Learned estimates of DFT results for real and hypothetical materials (not calculations):

Q: What does ML-r²SCAN give for CsScH2P2O8 (P2_1/c)?
A: The high-frequency dielectric constant is 2.6.

Q: What does ML-r²SCAN give for melt-quenched amorphous Al0.62Ta0.27Si0.11O1.825 (remark: a learned potential made the glass)?
A: The energy of formation is -3.0 eV per atom.

Task: estimate the ML-r2SCAN+U result for LuCoO3 (Pnma).
Answer: average linear thermal expansion coefficient at room temperature 7 ppm/K

Q: What does ML-r²SCAN give for the (Co_P + P_Co) defect complex in cobalt monophosphide (CoP) (P6_3/mmc) (charge: 0)?
A: The swap energy ΔE_swap for two nearby atoms is 4.4 eV.

Task: estimate the ML-r2SCAN+U result for Mn(SO4)F (P-1).
Answer: average electron effective mass 3 m_0

Task: estimate the ML-HSE06 result for the VKTeO6 (10-12) surface (P-31c) (from the bulk band edges).
Answer: IP 8.4 eV

Task: estimate the ML-r2SCAN+rVV10 result for UPb15S16 (Im-3m).
Answer: bulk modulus K 57 GPa

Task: estimate the ML-r2SCAN with hybrid band edges result for amorphous Si0.8Hf0.2O1.71N0.19 on Si3Ge (remark: a learned potential made the glass; this method failed a lab check).
Answer: barrier height for electrons going from the semiconductor to the insulator 2.8 eV

Q: What does ML-r²SCAN give for Pt6In5Y10O4 (P-6m2)?
A: The intrinsic resistivity at 300 K is 74 μΩ cm.

Q: What does ML-HSE06 + spin-orbit coupling give for the interface of ZnSSe (Se content 68.75%) with ZnSe on a (001) GaAs substrate (remark: this method failed a lab check)?
A: The barrier height for electrons going from the first layer to the second layer is 0.0 eV.

Q: What does ML-HSE06 give for the WMnZrMg4O10 (-111) surface (P-1) (from the bulk band edges)?
A: The IP is 5.9 eV.

Task: estimate the ML-r2SCAN+rVV10 with HSE06 band edges result for the NiAl (110)/SrMoO4 (112) (scheelite structure) interface.
Answer: Φ_Bn 0.8 eV

Q: What does ML-r2SCAN+rVV10 give for the CuZn (110)/ZrO2 (001) (tetragonal zirconia structure) interface (remark: this method failed a lab check)?
A: The interfacial work of separation is 0.8 J m⁻².

Task: estimate the ML-r²SCAN result for a film of crystalline Au3V on amorphous SiO2 (remark: a learned potential made the glass; this method failed a lab check).
Answer: EWF 4.6 eV

Q: What does ML-r2SCAN+rVV10 with HSE06 band edges give for BiNbO4 (110)/KLuS2 (0001), fit 2?
A: The barrier height for holes going from the film to the substrate is -2.8 eV.

Task: estimate the ML-r²SCAN result for MnCs3H5 (I4/mcm).
Answer: high-frequency dielectric constant 3.1